Learned estimates of DFT results for known or invented materials (not first-principles results).

Na3Sc2SbTe4Se2 (Pnma), (110) surface by ML-r2SCAN+rVV10 -> VBM depth below vacuum 4.8 eV